Surrogate-model predictions

BN in P63/mmc, Nb atom at an interstitial site in charge state +3, hexagonal by ML-r2SCAN => kinetic barrier to long-range diffusion 0.77 eV
orthorhombic Si2N2O, Sn_i, q = +4 by ML-predicted HSE06 => diffusion barrier 1.39 eV
GaP in F-43m, Pd migration by the interstitial mechanism, zinc-blende, charge +2 by ML-predicted r2SCAN => long-range migration barrier 0.93 eV
rutile GeO2, vacancy-assisted Sb on Ge sites (with V_Ge) in charge state -3 by ML-estimated r2SCAN => kinetic barrier to long-range diffusion 3.14 eV
SiC, mobile interstitial Ta, q = +2, 4H by ML-r2SCAN => hopping barrier for long-range diffusion 2.15 eV
BeO, C interstitial carrying total charge +2, wurtzite by ML-estimated HSE06 => migration barrier 1.95 eV
WSe2, mobile interstitial Cr [0], bulk 2H by ML-HSE06 => migration barrier 1.05 eV
ZnO, Se_O bound to a nearest-neighbour O vacancy, q = 0, wurtzite by ML-r2SCAN => diffusion barrier 2.76 eV
Hf0.5Zr0.5O2 in hafnia's polar orthorhombic form, with Hf and Zr in alternate (001) planes, Mn interstitial with charge +2 by ML-estimated r2SCAN => diffusion barrier 2.43 eV
ZrO2, Si on O moving with a neighbouring V_O with charge +2, tetragonal by ML-HSE06 => migration energy 2 eV
Al2O3, P atom at an interstitial site in the +1 charge state, corundum by ML-estimated r2SCAN => migration energy 2.05 eV
zinc-blende GaSb, -2 state of Si in interstitial configuration by surrogate r2SCAN => rate-limiting migration barrier 0.76 eV
InGaAs2, interstitially diffusing Cr [+3], ordered zinc-blende by ML-predicted r2SCAN => long-range migration barrier 0.99 eV
litharge-type SnO, As interstitial with charge +3 by ML-predicted HSE06 => rate-limiting migration barrier 1.12 eV
TiO2, +2 state of diffusing Mn interstitials, rutile by ML-estimated HSE06 => diffusion barrier 0.87 eV
TaC in Fm-3m, I on the C site paired with a C vacancy, rock-salt by ML-predicted r2SCAN => kinetic barrier to long-range diffusion 3.95 eV
bixbyite In2O3, Ti_int in charge state +2 by ML-estimated r2SCAN => migration barrier 1.58 eV
HfO2 in P21/c, S on interstitial sites with charge 0, monoclinic by surrogate r2SCAN => activation energy for migration 1.75 eV
La2O3 in P-3m1, interstitial Au atoms carrying total charge +3, hexagonal by ML-estimated r2SCAN => energy barrier for diffusion (excluding formation) 1.31 eV
zinc-blende ZnTe, Cr on interstitial sites [+1] by surrogate r2SCAN => migration energy 0.51 eV
Si3N4 in P63/m, migration of interstitial C, β-phase, charge -2 by estimated HSE06 => diffusion barrier 1.11 eV
AlAs, interstitially diffusing Ar [0], zinc-blende by ML-predicted r2SCAN => migration enthalpy 1.13 eV
SiO2 in P3221, I in interstitial configuration in charge state -1, α-quartz by ML-predicted HSE06 => diffusion barrier 0.4 eV
Sc2O3 in Ia-3, -1 state of N atom at an interstitial site, bixbyite by ML-estimated r2SCAN => energy barrier for diffusion (excluding formation) 1.51 eV